A fitted model's guesses for real and hypothetical materials:

## monoclinic Ge<sub>5</sub>H<sub>5</sub>N<sub>5</sub>O<sub>5</sub> in C2/c
ML-r2SCAN+rVV10 results
m<sub>h</sub>: 2.31 m_0

## ZnMnTeS in R3m
ML-r2SCAN+rVV10 results
m<sub>h</sub>: 0.60 m_0